{"compound": "Na(110) on Sc2Si2O7(110) (thortveitite structure)", "method": "ML-r²SCAN+rVV10", "remark": "this method failed a lab check", "work of separation [J/m²]": 0.5}